Estimated by a model fitted to DFT

* 4H-SiC, Cl substituting Si and migrating via a Si vacancy in the -2 charge state: ML-estimated r2SCAN energy barrier for diffusion (excluding formation) 4.31 eV